Formula; Symmetry; Case; Functional; ΔEf [eV]
rhombohedral C3Hf5Si2; R-3m, #166; neutral Si vacancy, Si-rich conditions; ML-DFT (r2SCAN); 2.0
ScZr4Se8; R-3m; neutral Zr vacancy, Zr-rich; ML-DFT (r2SCAN); 2.1
YAlS3; Ama2; neutral Y vacancy, Y-rich; ML-r2SCAN+rVV10; 9.2
orthorhombic strontium zinc aluminum sulfide (SrZnAl2S5); C222, #21; neutral S vacancy, S-rich conditions; ML-hybrid DFT (HSE06); 3.3
cubic intermetallic PdRu; Pm-3m, #221; neutral Pd vacancy, Pd-rich conditions; ML-DFT (r2SCAN); 1.4
FeN; P4/mmm; neutral N vacancy, N-rich; ML-DFT (r2SCAN); 0.6
tetragonal tin bismuth oxide (SnBi3O6); I4_1/amd, #141; neutral O vacancy, O-rich conditions; ML-DFT (r2SCAN); 2.0
rhombohedral O11Sb2W2; R32, #155; neutral O vacancy, O-rich conditions; ML-DFT (r2SCAN); 2.6
monoclinic Co2Li4O10Si3; C2/c, #15; neutral O vacancy, O-rich conditions; ML-r2SCAN+U; 5.8
rhombohedral intermetallic PdAuBi6; R-3, #148; neutral Pd vacancy, Pd-rich conditions; ML-DFT (r2SCAN); 1.2
tetragonal indium vanadium carbide (InVC2); P4/mmm, #123; neutral C vacancy, C-rich conditions; ML-DFT (r2SCAN); -0.8
Zr2Fe2Ag3; Cmcm; neutral Fe vacancy, Fe-rich; ML-DFT (r2SCAN); 1.1